Formula & Space group & Method & Remark & Minimum lattice thermal conductivity [W/(m K)] \\
\hline
Cr3Te2Se2 & C2/m & ML-r²SCAN & probably metallic, and in good metals electrons carry most of the heat & 0.60 \\